Output of a DFT surrogate for known or invented materials (not calculations)

When In2Hf2S7 (P4/n, No. 85) is calculated with ML-r2SCAN, the mean lattice thermal conductivity with one isotope of each element at 300 K by the Boltzmann equation in r2SCAN is 1.80 W/(m K).

When amorphous silicon aluminum oxynitride (Al/(Si+Al) = 0.47, N/(N+O) = 0.28) is calculated with ML-r2SCAN (remark: a learned potential made the glass), the predicted gap with tail states is 3.60 eV.

We ran ML-r2SCAN on Ti3TaGe2Cu2 (P3m1) and found that its energy of formation is -0.39 eV per atom.

We ran ML-r²SCAN+rVV10 on single-layer WSSe (S side down) in contact with PdBi2 and found that its unrelaxed work of separation is 0.35 J/m².

We ran ML-r2SCAN on Au5ZnMg (P4/mmm) and found that its plasma frequency is 7.69 eV.

When Sc5HfAg4 (P4/mmm, No. 123) is calculated with ML-r²SCAN, quasi-harmonic to first order, the mean linear thermal expansion at 300 K by r2SCAN is 12.3 10⁻⁶/K.

When Cr5SSe5 (F-43m, No. 216) is calculated with ML-PBEsol, the resistivity at 300 K is 123 μΩ cm.

We ran ML-r²SCAN with hybrid band edges on amorphous Si0.5Ta0.5O1.93N0.21 on Si (remark: a learned potential made the glass; this method failed a lab check) and found that its electron barrier is 0.91 eV.